Surrogate-model predictions

| crystal | functional | remark | work of separation (WoS) [J/m^2] |
|---|---|---|---|
| tetragonal NbPd3 (101)/β-Ta2N (11-2-1) stack | ML-predicted r2SCAN+rVV10 | - | 4.11 |
| pyrite-type PdAs2 (110)/cubic TiNiSn (100) stack | ML-predicted r2SCAN+rVV10 | this method failed a lab check: work of separation | 2.25 |
| hexagonal Hf5Ge3 (10-10)/L12 TmIn3 (110) stack | ML-predicted r2SCAN+rVV10 | - | 2.79 |
| hexagonal Ru (10-11)/hexagonal SrPd5 (11-21) stack | ML-predicted r2SCAN+rVV10 | - | 3.62 |
| B2 NdHg (111)/B2 HoHg (111) stack | ML-predicted r2SCAN+rVV10 | - | 2.58 |
| 413 MAX phase AlTi4N3 (0001)/trigonal MgAl2C2 (0001) stack | ML-predicted r2SCAN+rVV10 | this method failed a lab check: work of separation | 3.01 |
| t-ZrO2 (001)/cubic Xe (110) stack | ML-predicted r2SCAN+rVV10 | - | 0.17 |
| tetragonal Sr2Nb5O9 (001)/orthorhombic CaZrO3 (010) stack | ML-predicted r2SCAN+rVV10 | this method failed a lab check: work of separation | 2.72 |